{"compound": "cubic CrNi7", "space_group": "Fm-3m, No. 225", "method": "ML-r2SCAN", "reflectance at 633 nm [%]": 69}
{"compound": "orthorhombic La6Pd5Ga", "space_group": "Immm, No. 71", "method": "ML-r2SCAN", "reflectance at 633 nm [%]": 50}
{"compound": "orthorhombic CaRuAl4", "space_group": "Pmma, No. 51", "method": "ML-r2SCAN", "reflectance at 633 nm [%]": 47}
{"compound": "tetragonal CaZr2Sn2B", "space_group": "P4/mmm, No. 123", "method": "ML-r2SCAN", "reflectance at 633 nm [%]": 45}
{"compound": "VPt2Al3", "space_group": "P-3m1", "method": "ML-r2SCAN", "reflectance at 633 nm [%]": 47}
{"compound": "tetragonal HfSnPdGe", "space_group": "I-4m2, No. 119", "method": "ML-r2SCAN", "reflectance at 633 nm [%]": 58}
{"compound": "tetragonal PdRh5Sb2", "space_group": "I4/mmm, No. 139", "method": "ML-r2SCAN", "reflectance at 633 nm [%]": 66}
{"compound": "tetragonal Ba3Zr2Al19Zn2Co6", "space_group": "I4/mmm, No. 139", "method": "ML-r2SCAN", "reflectance at 633 nm [%]": 52}
{"compound": "tetragonal SrZnN", "space_group": "P4/nmm, No. 129", "method": "ML-r2SCAN", "reflectance at 633 nm [%]": 20}
{"compound": "La6Si3P9Ir2Os2Pd12", "space_group": "P-42m", "method": "ML-r2SCAN", "reflectance at 633 nm [%]": 47}
{"compound": "monoclinic Rh4Si3As", "space_group": "Pm, No. 6", "method": "ML-r2SCAN", "reflectance at 633 nm [%]": 46}
{"compound": "rhombohedral Cu3Ga", "space_group": "R-3m, No. 166", "method": "ML-r2SCAN", "reflectance at 633 nm [%]": 76}
{"compound": "tetragonal VWPt2", "space_group": "P4/mmm, No. 123", "method": "ML-r2SCAN", "reflectance at 633 nm [%]": 60}
{"compound": "tetragonal LaIrZnGe2", "space_group": "I-4m2, No. 119", "method": "ML-r2SCAN", "reflectance at 633 nm [%]": 49}
{"compound": "LaHf3MnAlNi14", "space_group": "R3", "method": "ML-r2SCAN", "reflectance at 633 nm [%]": 61}
{"compound": "Sc2Bi5Zn12", "space_group": "R-3m", "method": "ML-r2SCAN", "reflectance at 633 nm [%]": 64}
{"compound": "rhombohedral Ti15Mo6Al7", "space_group": "R-3m, No. 166", "method": "ML-r2SCAN", "reflectance at 633 nm [%]": 57}
{"compound": "LuCu4Pd8", "space_group": "I4/mmm", "method": "ML-r2SCAN", "reflectance at 633 nm [%]": 59}
{"compound": "tetragonal AgIn2S4", "space_group": "P-42m, No. 111", "method": "ML-r2SCAN", "reflectance at 633 nm [%]": 10}
{"compound": "rhombohedral Zr5Ta3MnBi4Te3", "space_group": "R-3m, No. 166", "method": "ML-r2SCAN", "reflectance at 633 nm [%]": 49}
{"compound": "tetragonal Hf4AsAu3", "space_group": "P4/mmm, No. 123", "method": "ML-r2SCAN", "reflectance at 633 nm [%]": 52}
{"compound": "orthorhombic GaMgSn2", "space_group": "Pmc2_1, No. 26", "method": "ML-r2SCAN", "reflectance at 633 nm [%]": 76}
{"compound": "SrLa3Rh2", "space_group": "P63/mmc", "method": "ML-r2SCAN", "reflectance at 633 nm [%]": 47}
{"compound": "monoclinic VZn2P2Pd", "space_group": "C2/m, No. 12", "method": "ML-r2SCAN", "reflectance at 633 nm [%]": 47}
{"compound": "tetragonal La2InPt3Si4", "space_group": "P-4m2, No. 115", "method": "ML-r2SCAN", "reflectance at 633 nm [%]": 46}
{"compound": "cubic ScZrRuZn", "space_group": "F-43m, No. 216", "method": "ML-r2SCAN", "reflectance at 633 nm [%]": 50}
{"compound": "tetragonal LuNiGa5", "space_group": "P4/mmm, No. 123", "method": "ML-r2SCAN", "reflectance at 633 nm [%]": 59}
{"compound": "monoclinic Sc5ZrN5", "space_group": "C2/m, No. 12", "method": "ML-r2SCAN", "reflectance at 633 nm [%]": 42}
{"compound": "orthorhombic Al2RhNi9", "space_group": "Imma, No. 74", "method": "ML-r2SCAN", "reflectance at 633 nm [%]": 67}
{"compound": "monoclinic Mg3In4Sn2", "space_group": "C2/c, No. 15", "method": "ML-r2SCAN", "reflectance at 633 nm [%]": 85}
{"compound": "trigonal Mg2PdNi6", "space_group": "P-3m1, No. 164", "method": "ML-r2SCAN", "reflectance at 633 nm [%]": 65}
{"compound": "Ag6O2C", "space_group": "P-31m", "method": "ML-r2SCAN", "reflectance at 633 nm [%]": 36}